Properties predicted by machine learning for materials that may not exist:

With ML-r2SCAN+U, we obtain for Cs2Y2Ti3O10 in Pnma (remark: without LO-TO splitting) an ω_max(Γ) of 889 cm⁻¹.

With ML-r2SCAN, we obtain for 3C-SiC (001) with an IrGe overlayer an interface energy per unit area of 1.00 J/m².